| Compound | Symmetry | System | Theory | Result |
|---|---|---|---|---|
| monoclinic MgSeO4·H2O | C2/c | temp. 300 K | ML-r2SCAN meta-GGA | isotopically pure lattice thermal conductivity 4 W/(m K) |
| orthorhombic CaH2 | Pnma | temp. 300 K | ML-r2SCAN meta-GGA | isotopically pure lattice thermal conductivity 13 W/(m K) |
| monoclinic Lu3AlI4O12 | Cm | temp. 300 K | ML-r²SCAN+U | isotopically pure lattice thermal conductivity 2.6 W/(m K) |
| trigonal BaCa2P2 | P-3m1 | temp. 300 K | ML-r²SCAN+rVV10 | isotopically pure lattice thermal conductivity 4 W/(m K) |
| K2CuVSe2S2 | C2/c | temperature: 300 | ML-r2SCAN meta-GGA | mean lattice thermal conductivity with one isotope of each element at 300 K by the Boltzmann equation in r2SCAN 0.6 W/(m K) |
| monoclinic Mg2SiF8 | C2/m | temp. 300 K | ML-r2SCAN meta-GGA | isotopically pure lattice thermal conductivity 7 W/(m K) |
| rhombohedral BiScO3 | R3m | - | ML-r2SCAN meta-GGA | mean lattice thermal conductivity with one isotope of each element at 300 K by the Boltzmann equation in r2SCAN 6 W/(m K) |
| tetragonal TlSbS2 | P4/nbm | temp. 300 K | ML-r²SCAN+rVV10 | isotopically pure lattice thermal conductivity 0.7 W/(m K) |